Machine-learning estimates.

## non-crystalline Co–Hf–Fe–Zr (64 at.% Co, 22 at.% Hf, 7 at.% Fe and 7 at.% Zr)
ML-r²SCAN results
remark: a learned potential made the glass
mass density: 10.5 g/cm3

## Mo₂C–ZnO(10-10) interface
ML-r2SCAN with HSE06 band edges results
remark: this method failed a lab check
barrier height Φ_Bn: 0.0 eV

## CdBr₂(0001) [P6₃mc] [4H polytype] on an YScO₃(110) [Pnma] substrate
ML-r2SCAN+rVV10 results
remark: this method failed a lab check
work of separation per unit area: 0.3 J m-2

## Nb₃Rh₃Pd₂ [Immm]
ML-r²SCAN results
predicted VBM–CBM gap: 0.0 eV

## CrAs₄ [C2/c], Cr and As on each other's sites, charge: 0
ML-r²SCAN results
energy required to interchange two atoms on nearby lattice sites: 2.5 eV

## YSi₂(10-10) [P6/mmm]/RbNdO₂(10-14) [R-3m] interface
ML-r2SCAN+rVV10 with HSE06 band edges results
remark: this method failed a lab check; 4f levels left out
barrier height Φ_Bn: 1.4 eV

## monolayer MoSe2 on AuIn2(111)
ML-r2SCAN+rVV10 with HSE06 band edges results
remark: this method failed a lab check
barrier height Φ_Bn: 0.6 eV

## P63/mmc Ru(0001) on P41212 SiO2(001)
ML-r2SCAN+rVV10 with HSE06 band edges results
remark: this method failed a lab check
barrier height Φ_Bn: 3.6 eV

## La₄Ir₂Pt [R32]
ML-r²SCAN results
plasma frequency: 2.4 eV

## ZnBOx glass (Zn:B = 67:33)
ML-r2SCAN+rVV10 results
remark: a learned potential made the glass
mass density: 4.5 g/cm3

## Ca₃Sb₄ [Cmcm]
ML-r2SCAN+rVV10 results
ΔH_f: -0.9 eV/atom

## MgHf2Al3 [P63/mmc]
ML-PBEsol + SOC results
bulk resistivity at room temperature: 41 μΩ·cm

## ZnₓCd₁₋ₓSe (x = 0.5)/MgS₀.₁₈₇₅Se₀.₇₅Te₀.₀₆₂₅, pseudomorphic on GaSb(001)
ML-HSE06 + SOC results
remark: this method failed a lab check
hole barrier from Zn₀.₅Cd₀.₅Se into MgS₀.₁₈₇₅Se₀.₇₅Te₀.₀₆₂₅: 0.6 eV

## CaSnO₃/PbZrₓSn₁₋ₓO₃ (x = 0.25), pseudomorphic on SrTiO₃(001)
an ML model of a dielectric-dependent hybrid + SOC results
remark: this method failed a lab check
electron barrier from CaSnO₃ into PbZr₀.₂₅Sn₀.₇₅O₃: -0.5 eV

## amorphous W58Zr18Ca13B11 oxide
ML-r2SCAN with HSE06's shift results
remark: a learned potential made the glass; this method failed a lab check
predicted E_g (Tauc): 4.3 eV

## ZnAg₄RuF₁₁ [P4/mnc]
ML-HSE results
predicted VBM–CBM gap: 1.4 eV

## ZrAlLaPOx glass (Zr:Al:La:P = 32:32:32:4)
ML-r2SCAN+rVV10 results
remark: a learned potential made the glass
Young's modulus (Y): 106 GPa

## monolayer MoTe₂ on a Cu₃Au(111) electrode
ML-r2SCAN+rVV10 results
ideal work of separation (unrelaxed): 0.9 J m-2

## BiTiS3 [Pnma]
ML-r2SCAN+rVV10 results
G: 26 GPa

## ScAs–H-terminated diamond(111) interface
ML-r²SCAN results
areal energy density of the interface: 0.4 J m-2

## ZnSrSiOx glass (Zn:Sr:Si = 72:16:12)
ML-r2SCAN with HSE06's shift results
remark: a learned potential made the glass; this method failed a lab check
predicted E_g (Tauc): 2.9 eV

## Cs₄K₃GaH₄F₆ [R-3]
ML-r²SCAN results
remark: without LO-TO splitting
maximum zone-center phonon frequency (no LO-TO splitting): 1151 1/cm

## MoP₂(111) [Cmc2₁]/Sr₄P₂O(001) [I4/mmm] interface
ML-r2SCAN+rVV10 with HSE06 band edges results
remark: this method failed a lab check
barrier height Φ_Bn: 0.8 eV

## amorphous SiO2/HfO2 with an oxide layer of 50% Ac and 50% Ba
ML-r²SCAN results
remark: a learned potential made the glass; this method failed a lab check; the HfO2 is largely crystalline
Vth change: -1.01 V

## KNaIrOsI₂O₁₂ [P312], interstitial O
ML-r2SCAN with HSE06 band edges results
remark: further charges may be stable
(+/0) charge transition level above the VBM: 0.9 eV

## Ta₂IrB₂(310) [Immm]
ML-r²SCAN results
surface energy γ: 3.0 J m-2

## monolayer WSe₂–a-Ti₀.₇Si₀.₃O₂ interface
ML-r2SCAN with hybrid band edges results
remark: a learned potential made the glass; this method failed a lab check
electron barrier height: 0.0 eV

## Ti₃Pt₅–AlGaN₂(000-1) interface
ML-r2SCAN with HSE06 band edges results
remark: this method failed a lab check
barrier height Φ_Bn: 2.0 eV

## Bi₂CuSnS₆ [Cm]
ML-r2SCAN+rVV10 results
predicted VBM–CBM gap: 0.0 eV

## largely disordered BeW on amorphous Al2O3
ML-r²SCAN results
remark: a learned potential made the glass; this method failed a lab check
effective work function: 4.1 eV

## Li₃Mg₄In [R-3m]
ML-r²SCAN results
predicted VBM–CBM gap: 0.0 eV

## Sr₅Ta₄S₁₅ [I4₁/amd]
ML-r²SCAN results
static dielectric constant: 35